These calculated values have been blurred a little, so none is exact

Migration of the Fe interstitial in SiGe [F4̄3m, #216] (ordered zinc-blende, singly positive, unpaired electrons: 3) was studied in approximate HSE06 (remark: The search reached its limit of time before it had tried every likely hop, so a lower path is likelier than usual), where its migration barrier for 3D diffusion equals 0.22 eV.